crystal & space group & functional & predicted VBM–CBM gap [eV] \\
\hline
Sr4Cu3Ag2Sn2Ge4Pt & R-3m & ML-HSE06 & 0.0 \\
TlCuTiSe3 & P21/m, monoclinic & ML-HSE06 & 0.7 \\